Formula & Symmetry & Case & Functional & Remark & Result \\
\hline
Ag₂ZnGeTe₄ & I4̄ & antisite Zn on the Ag sublattice & ML-hybrid DFT (HSE06) & further charges may be stable & transition level above valence band (+1/0) 0.87 eV \\
EuCd₂P₂ & P3̄m1 & - & ML-DFT (r2SCAN) & - & estimated band gap 0.07 eV \\
monolayer SnS on TiN(100) & - & - & ML-r2SCAN+rVV10 & - & unrelaxed work of separation 0.74 J/m² \\
Ca3TiO5 & R3m & - & ML-hybrid DFT (HSE06) & - & electronic permittivity 3.38 \\
amorphous Mg82Ni18 oxynitride with 50% N & - & - & ML-r2SCAN+rVV10 & a learned potential made the glass & formation energy -1.49 eV/atom \\
C₁₂H₁₀ZnO₅S & C2/c & N replacing O & ML-r2SCAN+rVV10 with HSE06 band edges & further charges may be stable & transition level above valence band (0/-1) 1.96 eV \\
Bi₂OS₂ & C2/m & - & ML-r2SCAN+D4 & - & estimated band gap 1.65 eV \\
Gd₂BiO₂ (001)/AlInAs₂ (100) [zincblende (110)] & - & - & ML-r2SCAN+rVV10 with HSE06 band edges & this method failed a lab check; 4f levels left out & electron barrier 0.54 eV \\
amorphous Sr63Si28Ti9 oxide & - & - & ML-hybrid DFT (HSE06) & a learned potential made the glass & estimated gap with tail states 4.78 eV \\
Mn2CrAsO6 & C2/c & (11-1) surface, from the bulk band edges & ML-r2SCAN+U & - & ionization energy 5.50 eV \\
Ga₃₈Sb₅As₂P₃₁ & P1 & temperature: 300 & ML-DFT (r2SCAN) & - & mean lattice thermal conductivity with one isotope of each element at 300 K by the Boltzmann equation in r2SCAN 28.1 W/(m K) \\
HfRuAl & P6̄2m & - & ML-DFT-PBEsol & - & bulk modulus 181 GPa \\
LuTcC₂ & Pbca & - & ML-DFT (r2SCAN) & - & estimated band gap 0.00 eV \\
Cu4MgO3 & P21/m & (001) surface & ML-DFT (r2SCAN) & - & adsorption energy of CO by r2SCAN -0.97 eV \\
(130) Ti₃GaO surface & Cmcm & - & ML-DFT (r2SCAN) & - & adsorption energy of H by r2SCAN -1.26 eV \\
RbNbO3 & P4/mbm & (101) surface & ML-DFT (r2SCAN) & - & ionization energy 5.53 eV \\